Machine-learning estimates, not calculations

Compound; Theory; Work of separation [J/m²]
tetragonal Ti5Si4 (001)/face-centered cubic Rh (100) junction; surrogate r²SCAN+rVV10; 5.4